Estimated by a model fitted to DFT

surrogate HSE06 predicts that the C-on-La substitution directly beside the Si-on-La substitution in hexagonal La2O3 (remark: shallow levels aren't counted) has a E_C − ε(-2/-4) of 1.05 eV. ML-predicted HSE06 predicts that N on O's site next to Sb on Ga's site in beta-Ga2O3 in C2/m (remark: shallow levels aren't counted) has a transition level below conduction band (+1/-1) of 0.14 eV. ML-predicted HSE06 gives the Ti_Al-Na_i complex in wurtzite AlN (remark: shallow levels aren't counted) a transition level below conduction band (0/-1) of 0.08 eV. estimated HSE06 gives a nearest-neighbor pair of a C_i interstitial and O in place of one C atom in C in Fd-3m (remark: shallow levels aren't counted) a 0/-1 level below the conduction band minimum of 1.58 eV.